Surrogate-model predictions

Q: What does ML-predicted HSE give for Ge migration by the interstitial mechanism in BAs in F-43m (zinc-blende, charge 0)?
A: The migration barrier is 1.42 eV.

Q: What does surrogate HSE give for W migration by the interstitial mechanism in TiO2 in I41/amd (anatase, charge +3)?
A: The migration barrier is 1.85 eV.

Task: estimate the estimated r²SCAN result for diffusion of interstitial Ta in θ-aluminum oxide (q=+1).
Answer: migration barrier 0.89 eV

Q: What does ML-r²SCAN give for Cu migration by the interstitial mechanism in C in Fd-3m (diamond-cubic, charge -1)?
A: The migration barrier is 1.51 eV.

Q: What does ML-predicted HSE give for Va$_\text{Zr}$-mediated Re$_\text{Zr}$ diffusion in monoclinic zirconium dioxide (q=-3)?
A: The migration barrier is 3.35 eV.

Q: What does ML-predicted r²SCAN give for diffusion of interstitial Ru in wurtzite zinc oxide (q=+4)?
A: The migration barrier is 1.42 eV.

Q: What does estimated HSE give for Ni migration by the interstitial mechanism in Si in Fd-3m (diamond-cubic, charge +1)?
A: The migration barrier is 0.22 eV.

Q: What does ML-r²SCAN give for Va$_\text{Hf}$-mediated B$_\text{Hf}$ diffusion in monoclinic hafnia (q=-5)?
A: The migration barrier is 2.38 eV.

Q: What does ML-predicted r²SCAN give for N migration by the interstitial mechanism in ZrSiO4 in I41/amd (zircon-type, charge -1)?
A: The migration barrier is 1.27 eV.

Task: estimate the ML-predicted HSE result for diffusion of interstitial Co in zinc-blende aluminum arsenide (q=+3).
Answer: migration barrier 1.23 eV

Q: What does surrogate r²SCAN give for Se migration by the vacancy mechanism in Sc2O3 in Ia-3 (bixbyite, on O's site, paired with a vacancy of O, charge +2)?
A: The migration barrier is 2.22 eV.

Q: What does estimated r²SCAN give for diffusion of interstitial Si in diamond-cubic germanium (q=+2)?
A: The migration barrier is 1.05 eV.

Task: estimate the ML-r²SCAN result for diffusion of interstitial Sr in 4H-silicon carbide (q=+2).
Answer: migration barrier 2.2 eV

Q: What does estimated HSE give for diffusion of interstitial Ru in hexagonal boron nitride (q=+3)?
A: The migration barrier is 1.04 eV.

Task: estimate the estimated HSE result for diffusion of interstitial Co in garnet YAG (q=+2).
Answer: migration barrier 0.61 eV

Q: What does ML-r²SCAN give for Va$_\text{Rh}$-mediated Ga$_\text{Rh}$ diffusion in fcc rhodium metal?
A: The migration barrier is 1.71 eV.